Machine-learning estimates, not calculations

{"compound": "Pm-3m LaSn3(111) on Fm-3m BaTe(100)", "method": "ML-estimated r²SCAN+rVV10", "remark": "this method failed a lab check: work of separation", "W_sep [J/m2]": 0.54}
{"compound": "Fm-3m LaSb(100) on P4/nmm BaZrN2(001)", "method": "ML-estimated r²SCAN+rVV10", "remark": "this method failed a lab check: work of separation", "W_sep [J/m2]": 0.61}
{"compound": "TaB2(0001) [P6/mmm] with a Tm(0001) [P63/mmc] overlayer", "method": "ML-estimated r²SCAN+rVV10", "W_sep [J/m2]": 4.77}
{"compound": "Ca2Nb2O7(110) [Fd-3m] with a Cu(100) [Fm-3m] overlayer", "method": "ML-estimated r²SCAN+rVV10", "remark": "this method failed a lab check: work of separation", "W_sep [J/m2]": 0.75}